About these data: all values are estimated by a machine-learned model of the named method and are neither calculated nor measured. Some random noise has been added.

The ML-estimated r2SCAN prediction for the separation energy per unit area (after relaxation, impurity kept on the side that minimizes the energy) of a layer of Au(001) on a substrate of TaN-ended Ta2N(10-11) (ε-Fe2N structure) with 2/3 ML of O sandwiched between them (remark: not checked against measurements) is 0.1 J/m².
The relaxed work of adhesion obtained with ML-estimated r2SCAN for TiSi(210) (FeB structure) covered first with 5.5 N atoms per square nanometre and then with Ca(111) (remark: not checked against measurements) is 1.3 J/m².
Method: ML-estimated r2SCAN+rVV10; property: relaxed adhesion energy (work per area to split the interface, minimized over which surface keeps the impurity); structure: the NiAl(110)/N-ended Ta2N(-12-11) (ε-Fe2N structure) boundary decorated with an amount of P equivalent to 0.75 ML (remark: this method has passed no lab check, and failed one on pairs that react); value: 1.8 J/m².
ML-estimated r2SCAN+rVV10 work of separation (relaxed separated slabs minus the joined interface, per unit area, with the impurity on its preferred side) for the Rh(111)-on-O-ended delafossite-type PdCoO2(0001) interface carrying 6.3 atoms of Cl per square nanometre (remark: this method has passed no lab check, and failed one on pairs that react): 0.3 J/m2.
The work of separation after relaxation for an interface holding a sheet density of 1.0e15 B atoms per cm² between Pb(001) and Sn-ended 211 MAX-type Zr2SnC(0001) (remark: this method has passed no lab check, and failed one on pairs that react), according to ML-estimated r2SCAN+rVV10, is 0.87 J/m2.
Using ML-estimated r2SCAN+rVV10, we find that the work of separation after relaxation for TaN-ended ε-Fe2N-type Ta2N(10-11) covered first with B at an areal density of 4.2 nm^-2 and then with Ba(110) (remark: this method has passed no lab check, and failed one on pairs that react) is 1.80 J/m2.
For the Mo(110)/Sr-ended SrHfO3(010) (orthorhombic perovskite structure) stack with O at an areal density of 9.0 nm^-2 between the layers (remark: this method failed a lab check: a work of adhesion's change between two substrates), ML-estimated r2SCAN+rVV10 gives the relaxed film-substrate work of separation as 1.05 J/m2.
When an interface holding 6.6 O atoms per square nanometre between Co(0001) and ScPO4(100) (zircon structure) (remark: this method failed a lab check: a work of adhesion's change between two substrates) is treated with ML-estimated r2SCAN+rVV10, the work of separation (relaxed separated slabs minus the joined interface, per unit area, with the impurity on its preferred side) is about 0.4 J/m².
The value we adopt for the ML-estimated r2SCAN work of separation of the Au(001)-on-MgGa2O4(001) (spinel structure) interface carrying 0.62 ML of Cl (remark: not checked against measurements) is 0.01 J/m².
The ML-estimated r2SCAN result for the work of separation after relaxation of a layer of Sn(100) on a substrate of orthorhombic perovskite-type LaGaO3(120) with 4.1 atoms/nm² of S sandwiched between them (remark: not checked against measurements) is 0.5 J/m².
The ML-estimated r2SCAN prediction for the relaxed work of separation (cost per unit area of detaching the film, with the impurity on the more favourable face) of Sb(0001) deposited over a sheet density of 9.3e14 H atoms per cm² on Co2Si-type Ni2Si(100) (remark: not checked against measurements) is 0.2 J/m².
Next is a layer of Au(001) on a substrate of VB(111) (CrB structure) with 7.6 atoms of S per square nanometre sandwiched between them (remark: this method has passed no lab check, and failed one on pairs that react), where ML-estimated r2SCAN+rVV10 puts the relaxed work of adhesion at 0.8 J/m².
